platinum containing dissolved osmium at 900 kelvin; ML-r²SCAN; grain boundary segregation free energy: 0.02 eV
Cs2Nd2(SO3)(PdO3)I4 (Pm), temperature: 300; ML-r²SCAN; directionally averaged lattice thermal conductivity κ_l at 300 K for a monoisotopic composition (Peierls–Boltzmann equation, r2SCAN): 0.42 W m⁻¹ K⁻¹
Si₁₋ₓGeₓ (x = 0.3125)/Si₁₋ₓSnₓ (x = 0.125) heterojunction on a (110) Ge substrate; ML-HSE06+SOC (remark: this method failed a lab check); valence band offset (Si₀.₆₈₇₅Ge₀.₃₁₂₅ relative to Si₀.₈₇₅Sn₀.₁₂₅): 0.01 eV
Na(100) [Im-3m] on a Li₃TaO₄(010) [C2/c] substrate; ML-r2SCAN+rVV10 with HSE06 band edges (remark: this method failed a lab check); electron injection barrier: 0.75 eV
tetragonal Ca₂Ge₇O₁₆ (P-4b2, no. 117), Ca vacancy (Va_Ca) diffusion, ion charge: 2, path: the easiest; ML-HSE06 on a learned potential's paths; E_mig: 1.33 eV
scheelite gadolinium tantalate; ML-HSE06, on the structure from r2SCAN; optical permittivity ε_opt: 4.04
tetragonal Al₄SiSe₄ (I-4, no. 82); ML-HSEsol (remark: without LO-TO splitting); top zone-centre optical mode: 463 cm⁻¹
Hf3ZrNb12 (I-43m); ML-r²SCAN; formation energy from the elements: 0.06 eV/atom
orthorhombic Ca₄Ag₃Sn (Pmm2, no. 25); ML-r²SCAN; ω_p: 3.34 eV
CsFeAs2O7 (P-1); ML-r2SCAN+U; hole effective mass m_p*: 13.9 m₀
tetragonal Sr₁₀Ca₄Nb₇Sn₃N₁₆ (I4/m, no. 87), (310) slab; ML-r²SCAN; surface energy γ: 0.95 J m⁻²
orthorhombic Ba₁₀In₃Ag₈Sn₁₅Pt₂Au₁₂ (Cmmm, no. 65); ML-r²SCAN; shear modulus: 24.2 GPa
HgNi5O6 (R-3m); ML-HSE; estimated bandgap: 1.89 eV
non-crystalline Ga–Si–As–S (11 at.% Ga, 10 at.% Si, 40 at.% As and 39 at.% S); ML-r2SCAN+D3 (remark: a learned potential made the glass); energy of formation: -0.27 eV/atom
monolayer SnS on Rh(110); ML-r2SCAN+rVV10; ideal work of separation (unrelaxed): 3.75 J m⁻²
crystalline Os3Ti on amorphous Al2O3 with 4.5 O/nm² between them; ML-r²SCAN (remark: a learned potential made the glass); work of separation W_sep without relaxation: 2.26 J m⁻²